# Values estimated by a neural network for possibly hypothetical materials

With an ML model of a learned potential, we obtain for melt-quenched amorphous S35Te29Ge24Ga9As3 a ρ of 4.19 g/cm^3.
With an ML model of a learned potential, we obtain for melt-quenched amorphous S60Ge20Te11Sb9 a ρ of 3.23 g/cm^3.
With an ML model of a learned potential, we obtain for melt-quenched amorphous Sb73Ge15Ga12 a ρ of 5.57 g/cm^3.
Calculations on melt-quenched amorphous SiO2-Ta2O5-La2O3 (molar ratio 71.8:16:12.2) with an ML model of a learned potential yield a ρ of 4.37 g/cm^3.
Calculations on melt-quenched amorphous Si0.51Al0.3La0.19O0.88N0.59 with an ML model of a learned potential yield a ρ of 3.71 g/cm^3.
With an ML model of a learned potential, we obtain for melt-quenched amorphous SiO2-TiO2-MgO (molar ratio 55:23:22) a ρ of 2.70 g/cm^3.
With an ML model of a learned potential, we obtain for melt-quenched amorphous As41Se30S23Ge6 a ρ of 3.75 g/cm^3.
With an ML model of a learned potential, we obtain for melt-quenched amorphous Te57Se16Sb14Si13 a ρ of 5.01 g/cm^3.
With an ML model of a learned potential, we obtain for melt-quenched amorphous Ge51Te32Si11S6 a ρ of 4.74 g/cm^3.
Calculations on melt-quenched amorphous Y0.47Sr0.33Ge0.2O1.03N0.27 with an ML model of a learned potential yield a ρ of 4.57 g/cm^3.
With an ML model of a learned potential, we obtain for melt-quenched amorphous Se38Si25S23As14 a ρ of 2.84 g/cm^3.
With an ML model of a learned potential, we obtain for amorphous Si85La11Sc4 oxide a ρ of 2.67 g/cm^3.
With an ML model of a learned potential, we obtain for melt-quenched amorphous SiO2-Al2O3 (molar ratio 87.6:12.4) a ρ of 2.27 g/cm^3.
With an ML model of a learned potential, we obtain for melt-quenched amorphous Ta2O5-SiO2-SrO (molar ratio 25.8:45.3:28.9) a ρ of 5.09 g/cm^3.
With an ML model of a learned potential, we obtain for melt-quenched amorphous S68Ge27Si5 a ρ of 2.23 g/cm^3.
With an ML model of a learned potential, we obtain for melt-quenched amorphous Sc2O3-SiO2-Al2O3 (molar ratio 34.4:47.3:18.3) a ρ of 3.08 g/cm^3.
With an ML model of a learned potential, we obtain for melt-quenched amorphous Te44Ge24S24Ti8 a ρ of 4.48 g/cm^3.
With an ML model of a learned potential, we obtain for melt-quenched amorphous S54Ge35Te11 a ρ of 3.20 g/cm^3.
With an ML model of a learned potential, we obtain for amorphous Si86Ti14 oxide a ρ of 2.27 g/cm^3.
With an ML model of a learned potential, we obtain for melt-quenched amorphous S32Si26Sb25Ge17 a ρ of 3.71 g/cm^3.
Calculations on amorphous Si65Ta28Sc7 oxide with an ML model of a learned potential yield a ρ of 3.64 g/cm^3.
With an ML model of a learned potential, we obtain for melt-quenched amorphous SiO2-TiO2 (molar ratio 71:29) a ρ of 2.52 g/cm^3.
Calculations on melt-quenched amorphous SrO-SiO2-Ta2O5-Y2O3 (molar ratio 46.3:31.7:12.8:9.1) with an ML model of a learned potential yield a ρ of 4.93 g/cm^3.
Calculations on melt-quenched amorphous Se74Cr15Ge11 with an ML model of a learned potential yield a ρ of 4.09 g/cm^3.
Calculations on melt-quenched amorphous Si0.69Sr0.27Al0.04O1.42N0.19 with an ML model of a learned potential yield a ρ of 3.05 g/cm^3.
Calculations on melt-quenched amorphous Si0.74Y0.19Al0.07O1.22N0.43 with an ML model of a learned potential yield a ρ of 3.10 g/cm^3.
Calculations on amorphous Se36As17S47 with an ML model of a learned potential yield a ρ of 3.17 g/cm^3.
With an ML model of a learned potential, we obtain for amorphous La41Mg38Ge13Ti8 oxide a ρ of 4.86 g/cm^3.
Calculations on melt-quenched amorphous SiO2-Ta2O5-Al2O3-TiO2 (molar ratio 52:22.7:10.7:14.7) with an ML model of a learned potential yield a ρ of 4.05 g/cm^3.
With an ML model of a learned potential, we obtain for melt-quenched amorphous Al2O3-Ta2O5-SiO2-Y2O3 (molar ratio 40:17.5:33.3:9.2) a ρ of 4.25 g/cm^3.
Calculations on melt-quenched amorphous Si0.53Al0.47O1.51N0.17 with an ML model of a learned potential yield a ρ of 2.58 g/cm^3.
With an ML model of a learned potential, we obtain for melt-quenched amorphous Ga56Te44 a ρ of 5.04 g/cm^3.